orthorhombic TiTcPt$_4$ (Cmmm, no. 65) by ML-DFT-r2SCAN => total solar absorptance of an opaque surface 38 %
Y9Sc3AlRuAu2 (I-4m2) by ML-DFT-r2SCAN => total solar absorptance of an opaque surface 43 %
orthorhombic Sc$_2$ZrNiCu$_2$Mg$_3$ (Amm2, no. 38) by ML-DFT-r2SCAN => total solar absorptance of an opaque surface 37 %
trigonal MoAl$_4$C$_3$ (P-3m1, no. 164) by ML-DFT-r2SCAN => total solar absorptance of an opaque surface 62 %
tetragonal Sr$_2$CaCu$_3$As$_4$ (P-4m2, no. 115) by ML-DFT-r2SCAN => total solar absorptance of an opaque surface 58 %
tetragonal SrY$_2$Mg$_3$ (P4/mmm, no. 123) by ML-DFT-r2SCAN => total solar absorptance of an opaque surface 42 %
tetragonal Ag$_4$Sn (I4/m, no. 87) by ML-DFT-r2SCAN => total solar absorptance of an opaque surface 25 %
Co2WGa (P4/mmm) by ML-DFT-r2SCAN => total solar absorptance of an opaque surface 43 %
Hf₃PbN (Cmcm) by ML-DFT-r2SCAN => total solar absorptance of an opaque surface 47 %
SrRu4Ge6 (I-42m) by ML-DFT-r2SCAN => total solar absorptance of an opaque surface 53 %
orthorhombic La$_3$YSe$_4$ (Cmmm, no. 65) by ML-r²SCAN+rVV10 => total solar absorptance of an opaque surface 41 %
orthorhombic AgCuGe$_2$Te$_4$ (Fmm2, no. 42) by ML-r²SCAN+rVV10 => total solar absorptance of an opaque surface 62 %
hexagonal Pd$_2$Te$_9$S$_6$ (P-62m, no. 189) by ML-DFT-r2SCAN => total solar absorptance of an opaque surface 52 %
orthorhombic Nd$_2$Sm$_3$Fe$_4$Os$_6$N$_6$O$_4$ (Fddd, no. 70) by ML-DFT-r2SCAN => total solar absorptance of an opaque surface 55 %
cubic La$_4$MgRh (F-43m, no. 216) by ML-DFT-r2SCAN => total solar absorptance of an opaque surface 35 %
Rh7Ir2 (P-3m1) by ML-DFT-r2SCAN => total solar absorptance of an opaque surface 17 %